Estimates for ideal, clean interfaces

According to ML-predicted r²SCAN+rVV10, R-3m Cs2O(0001) on I4/mmm RbAgO(110) has a separation work of 0.22 J m-2.
According to ML-predicted r²SCAN+rVV10, Ga₂O₃ (0001) (R3̄c) covered by HfB₂ (101̄1) (P6/mmm) (remark: this method failed a lab check: work of separation) has a separation work of 2.1 J m-2.
At the ML-predicted r²SCAN+rVV10 level, P-3m1 MgO2H2(0001) on Immm Na2PtO2(011) shows a separation work of 0.89 J m-2.
According to ML-predicted r²SCAN+rVV10, TlAgTe (101) (Pnma) covered by MoSe₂ (0001) (P6₃/mmc) has a separation work of 0.33 J m-2.
At the ML-predicted r²SCAN+rVV10 level, GdAlO₃ (100) (Pnma) covered by Au (111) (Fm3̄m) (remark: this method failed a lab check: work of separation) shows a separation work of 1.05 J m-2.
At the ML-predicted r²SCAN+rVV10 level, InAs (110) (F4̄3m) covered by TmN (100) (Fm3̄m) shows a separation work of 0.58 J m-2.
According to ML-predicted r²SCAN+rVV10, GaN (110) (F4̄3m) covered by AuZn (100) (Pm3̄m) (remark: this method failed a lab check: work of separation) has a separation work of 2.34 J m-2.
According to ML-predicted r²SCAN+rVV10, BaPdS₂ (010) (Cmcm) covered by AuZn (100) (Pm3̄m) (remark: this method failed a lab check: work of separation) has a separation work of 1.09 J m-2.
According to ML-predicted r²SCAN+rVV10, Pm-3m TaIr3(100) on P63mc MgTe(11-20) (remark: this method failed a lab check: work of separation) has a separation work of 2.43 J m-2.
According to ML-predicted r²SCAN+rVV10, GaN (110) (F4̄3m) covered by SmRh (110) (Pm3̄m) (remark: this method failed a lab check: work of separation) has a separation work of 2.5 J m-2.
According to ML-predicted r²SCAN+rVV10, Er (101̄0) (P6₃/mmc) covered by LaPd₃ (100) (Pm3̄m) has a separation work of 3.85 J m-2.
At the ML-predicted r²SCAN+rVV10 level, CdCl₂ (0001) (R3̄m) covered by SrZnO₂ (101) (Pnma) shows a separation work of 0.36 J m-2.
At the ML-predicted r²SCAN+rVV10 level, Pa-3 SrN2O6(100) on I41/amd TiO2(112) shows a separation work of 0.4 J m-2.
According to ML-predicted r²SCAN+rVV10, ScPt (110) (Pm3̄m) covered by Ni₃C (011̄2) (R3̄c) has a separation work of 3.71 J m-2.
According to ML-predicted r²SCAN+rVV10, ZnO (112̄0) (P6₃mc) covered by SiGe (110) (F4̄3m) has a separation work of 1.97 J m-2.
At the ML-predicted r²SCAN+rVV10 level, Au (100) (Fm3̄m) covered by CoGa₃ (001) (P4₂/mnm) shows a separation work of 2.57 J m-2.
According to ML-predicted r²SCAN+rVV10, Fm-3m Yb(111) on Pnma SrCO3(100) (remark: this method failed a lab check: work of separation) has a separation work of 0.89 J m-2.
According to ML-predicted r²SCAN+rVV10, Im-3m Na(100) on Pm-3m BaNbO3(100) has a separation work of 0.99 J m-2.
According to ML-predicted r²SCAN+rVV10, CuInS₂ (110) (I4̄2d) covered by YScO₃ (001) (Pnma) has a separation work of 1.17 J m-2.
At the ML-predicted r²SCAN+rVV10 level, Pm-3m TaIr3(111) on Fm-3m Au(111) shows a separation work of 3.23 J m-2.
At the ML-predicted r²SCAN+rVV10 level, AgAlO₂ (101̄0) (P6₃/mmc) covered by OsP₂ (101) (Pnnm) shows a separation work of 1.24 J m-2.
According to ML-predicted r²SCAN+rVV10, Fe (110) deposited on rutile-type IrO₂ (100) (remark: this method has passed no lab check, and failed one on pairs that react) has an ideal work of separation (W_sep) of 3.92 J m-2.
According to ML-predicted r²SCAN+rVV10, Pm-3m TiRu(111) on P63/mmc Pt2B(0001) has a separation work of 4.1 J m-2.
According to ML-predicted r²SCAN+rVV10, ZrCoBi (100) (F4̄3m) covered by ZrIr₃ (100) (Pm3̄m) (remark: this method failed a lab check: work of separation) has a separation work of 3.94 J m-2.
At the ML-predicted r²SCAN+rVV10 level, Sb₂Te₂Se (0001) (R3̄m) covered by InP (111)B (F4̄3m) shows a separation work of 0.26 J m-2.
At the ML-predicted r²SCAN+rVV10 level, NbSb₂ (101̄) (C2/m) covered by Bi₂Ir₂O₇ (111) (Fd3̄m) shows a separation work of 1.2 J m-2.
According to ML-predicted r²SCAN+rVV10, Zn₂SnO₄ (101) (Imma) [spinel (111)] covered by CoB (001) (Pnma) (remark: this method failed a lab check: work of separation) has a separation work of 2.08 J m-2.
According to ML-predicted r²SCAN+rVV10, ZnCN₂ (110) (I4̄2d) covered by BaTiO₃ (112̄0) (R3m) has a separation work of 0.83 J m-2.
At the ML-predicted r²SCAN+rVV10 level, Pnma Sr2Si(100) on P63mc CdS(11-20) shows a separation work of 1.56 J m-2.
According to ML-predicted r²SCAN+rVV10, Pm-3m LaZn(110) on Pnma Cr3C2(001) has a separation work of 3.25 J m-2.
According to ML-predicted r²SCAN+rVV10, Ir (100) (Fm3̄m) covered by AuSn₄ (001) (Ccce) has a separation work of 3.51 J m-2.
According to ML-predicted r²SCAN+rVV10, Na₂O (111) (Fm3̄m) covered by HfC (100) (Fm3̄m) (remark: this method failed a lab check: work of separation) has a separation work of 0.6 J m-2.